Approximate values from a learned model for materials that may not exist (not first-principles results)

Q: What does ML-r2SCAN meta-GGA give for amorphous Ni39Co34Hf27 (remark: a learned potential made the glass)?
A: The dens. is 11.4 g cm⁻³.

Q: What does ML-r2SCAN meta-GGA give for the (104) surface of Sc4RhPt3 [P4/mmm]?
A: The electron work function is 3.8 eV.